Machine-learning estimates, not calculations

Task: estimate the ML-HSE06 result for a complex of an Al_Si substitution and barium replacing a carbon atom in 4H-SiC (remark: shallow levels aren't counted).
Answer: thermodynamic charge transition level (+1/0) from the valence band 1.46 eV

Q: What does ML-predicted HSE06 give for Sn on Al's site next to interstitial Cu in alpha-Al2O3 in R-3c (remark: shallow levels aren't counted)?
A: The +3/+2 level, VBM-referenced is 2.14 eV.

Q: What does ML-estimated HSE06 give for a nearest-neighbor pair of Zr replacing an In atom and a La atom occupying an In site in bixbyite In2O3 (remark: shallow levels aren't counted)?
A: The +2/+1 level, VBM-referenced is 0.13 eV.

Task: estimate the estimated HSE06 result for substitutional zinc on the silicon sublattice beside lutetium replacing a silicon atom in α-quartz SiO2 (remark: shallow levels aren't counted).
Answer: 0/-1 thermodynamic level (from VBM) 2.24 eV

Q: What does ML-estimated HSE06 give for the Ba-on-Hf substitution adjacent to the N interstitial in monoclinic HfO2 (remark: shallow levels aren't counted)?
A: The transition level above valence band (+1/0) is 1.65 eV.

Q: What does ML-predicted HSE06 give for substitutional Ga on the O site next to Sc occupying one Zr site in baddeleyite (ZrO2) (remark: shallow levels aren't counted)?
A: The ε(-1/-2) above the valence band maximum is 3.52 eV.

Q: What does ML-estimated HSE06 give for the nearest-neighbour pair of Mg occupying one Si site and the Sn_Si substitutional defect in β-Si3N4 (remark: shallow levels aren't counted)?
A: The transition level above valence band (-2/-4) is 4.94 eV.

Q: What does ML-estimated HSE06 give for Mg on B's site next to Na on B's site in cubic BN (remark: shallow levels aren't counted)?
A: The -1/-2 level relative to the VBM is 2.42 eV.

Task: estimate the surrogate HSE06 result for interstitial Mn and Li substituting for Ga side by side in wurtzite GaN (remark: shallow levels aren't counted).
Answer: transition level above valence band (+1/0) 1.58 eV

Task: estimate the ML-HSE06 result for the nearest-neighbour pair of W at a site normally held by Al and the Zn-on-Al substitution in 2H-AlN (remark: shallow levels aren't counted).
Answer: position of the +1/0 level above the VBM 3 eV

Q: What does ML-predicted HSE06 give for As in place of one O atom next to the O vacancy in wurtzite BeO in P63mc (remark: shallow levels aren't counted)?
A: The +2/+1 ionization level above the VBM is 2.06 eV.

Task: estimate the ML-estimated HSE06 result for Be on Sn's site next to interstitial O in tetragonal rutile SnO2 (remark: shallow levels aren't counted).
Answer: ε(+1/0) referenced to the valence band edge 0.8 eV